Surrogate-model predictions

Q: What does estimated r²SCAN+rVV10 give for trigonal MgAl2C2(0001) with a cubic Fe(110) overlayer (remark: this method failed a lab check: work of separation)?
A: The W_sep is 2.4 J m⁻².

Q: What does estimated r²SCAN+rVV10 give for fcc Pt(111) with a cubic TaIr3(110) overlayer?
A: The W_sep is 5.1 J m⁻².

Task: estimate the estimated r²SCAN+rVV10 result for F-43m ZnSe(100) on Pmc21 InGaN2(100) [wurtzite (11-20)].
Answer: W_sep 1.6 J m⁻²

Q: What does estimated r²SCAN+rVV10 give for the Pb(111)/Ta2O5(111) interface (remark: this method failed a lab check: a work of adhesion's change between two substrates)?
A: The W_sep is 0.4 J m⁻².

Q: What does estimated r²SCAN+rVV10 give for tetragonal YB4(001) with a bcc Nb(100) overlayer?
A: The W_sep is 6 J m⁻².

Task: estimate the estimated r²SCAN+rVV10 result for P4/mcc TaTe4(100) on Pm-3m Na3OCl(110) (remark: this method failed a lab check: work of separation).
Answer: W_sep 0.4 J m⁻²

Q: What does estimated r²SCAN+rVV10 give for anti-ThCr2Si2-type Gd2BiO2(001) with a cubic YB12(100) overlayer?
A: The W_sep is 3 J m⁻².

Q: What does estimated r²SCAN+rVV10 give for orthorhombic Y4C5(010) with a β′-NbRu(110) overlayer?
A: The W_sep is 3.9 J m⁻².

Q: What does estimated r²SCAN+rVV10 give for the Sc(0001)/Sn-ended SrSnO3(010) interface (remark: this method failed a lab check: a work of adhesion's change between two substrates)?
A: The W_sep is 5.7 J m⁻².

Q: What does estimated r²SCAN+rVV10 give for Im-3m Fe(110) on F-43m GaP(100) (remark: this method failed a lab check: work of separation)?
A: The W_sep is 2.9 J m⁻².

Task: estimate the estimated r²SCAN+rVV10 result for Pm-3n Nb3Ge(100) on I4/mmm Ca4P2O(001) (remark: this method failed a lab check: work of separation).
Answer: W_sep 1.8 J m⁻²

Task: estimate the estimated r²SCAN+rVV10 result for tetragonal Ni2B(110) with an α2-Ti3Al(10-10) overlayer.
Answer: W_sep 4.7 J m⁻²